These calculated values have been blurred a little, so none is exact

## bromellite (BeO), B-F pair (B_Be–F_O)
approximate HSE results
remark: B_Be–F_O(-3) can rearrange into a lower defect; B_Be–F_O can rearrange into a lower defect
(3-/2-) thermodynamic transition level above the valence band edge: 8.25 eV

## monoclinic Ga1 In1 O4 Zn1 [#10], Li-vacancy pair (Li_Zn–V_O), ordered alloy
approximate HSE results
(-/+) thermodynamic transition level above the valence band edge: 2.49 eV

## zincblende InP, Cd-vacancy pair (Cd_In–V_P)
approximate HSE results
(0/2+) thermodynamic transition level above the valence band edge: 0.47 eV

## 2H-WS2, Cl-vacancy pair (Cl_S–V_W)
approximate HSE results
acceptor ionization energy (-/0): 0.33 eV

## baddeleyite-type HfO2, Mg-Y pair (Mg_Hf–Y_Hf)
approximate HSE results
(3-/-) thermodynamic transition level above the valence band edge: 1.67 eV

## monoclinic Hf1 O4 Zr1 [#7], La-Sr pair (La_Hf–Sr_Hf), ordered alloy
approximate HSE results
remark: the host may rearrange around La_Hf–Sr_Hf(+2); the host may rearrange around La_Hf–Sr_Hf(+1)
(+/2+) thermodynamic transition level above the valence band edge: 0.73 eV

## cubic Y2O3 [#206], Ge-vacancy pair (Ge_Y–V_Y)
approximate HSE results
remark: the host may rearrange around Ge_Y–v_Y(+1)
(2-/+) thermodynamic transition level above the valence band edge: 2.5 eV

## 4H-SiC [P63mc], N on C's site next to Si on C's site
approximate HSE results
(-/+) thermodynamic transition level above the valence band edge: 2.63 eV